crystal  theory  remark  effective work function (EWF) [eV]
largely disordered FeTl on amorphous Al2O3 with 7 O/nm² between them  ML-r2SCAN  a learned potential made the glass; this method failed a lab check  5.00
largely disordered Sc on amorphous ZrO2 with 4.5 O/nm² between them  ML-r2SCAN  a learned potential made the glass; this method failed a lab check  3.44
amorphous ZrO$_2$ with a Fe$_3$Mo metal gate  ML-r2SCAN  a learned potential made the glass; this method failed a lab check  4.22
amorphous ZrO$_2$ with a crystalline IrZrC$_2$ metal gate, interfacial oxygen 7 nm⁻²  ML-r2SCAN  a learned potential made the glass; this method failed a lab check  4.08
amorphous ZrO$_2$ with a crystalline AuZn metal gate, interfacial oxygen 7 nm⁻²  ML-r2SCAN  a learned potential made the glass; this method failed a lab check  5.12
amorphous Al$_2$O$_3$ with a TaW metal gate  ML-r2SCAN  a learned potential made the glass; this method failed a lab check  3.93
amorphous HfO$_2$ with a largely disordered RuTa metal gate, interfacial oxygen 7 nm⁻²  ML-r2SCAN  a learned potential made the glass; this method failed a lab check  4.43
amorphous ZrO$_2$ with a MgSc metal gate  ML-r2SCAN  a learned potential made the glass; this method failed a lab check  3.54
amorphous Al$_2$O$_3$ with a LuTi metal gate, interfacial oxygen 4.5 nm⁻²  ML-r2SCAN  a learned potential made the glass; this method failed a lab check  3.25
amorphous Al$_2$O$_3$ with a crystalline W$_3$MnN$_4$ metal gate  ML-r2SCAN  a learned potential made the glass; this method failed a lab check  5.01
amorphous Al$_2$O$_3$ with an IrW metal gate  ML-r2SCAN  a learned potential made the glass; this method failed a lab check  4.47
amorphous Al$_2$O$_3$ with a largely disordered PbRh metal gate, interfacial oxygen 2 nm⁻²  ML-r2SCAN  a learned potential made the glass; this method failed a lab check  4.88